Estimated by a model fitted to DFT

Compound  Symmetry  Case  Functional  Pair binding energy for a Fermi level at mid-gap [eV]
monoclinic HfO2  P21/c  Se replacing an O atom paired with interstitial O  ML-predicted HSE06  0.94